- In<sub>0.3125</sub>Ga<sub>0.6875</sub>As<sub>0.75</sub>Sb<sub>0.25</sub>/GaAs<sub>1−x</sub>P<sub>x</sub> (x = 0.125) heterojunction, (110) orientation, at the in-plane lattice constant of GaAs: ML-HSE06 + SOC (remark: this method failed a lab check) conduction band offset E<sub>c</sub>(GaAs<sub>0.875</sub>P<sub>0.125</sub>) − E<sub>c</sub>(In<sub>0.3125</sub>Ga<sub>0.6875</sub>As<sub>0.75</sub>Sb<sub>0.25</sub>) 0.20 eV
- Ga<sub>3</sub>Zn in I4mm, (111) face: ML-DFT (r2SCAN) F adsorption energy (r2SCAN) -0.75 eV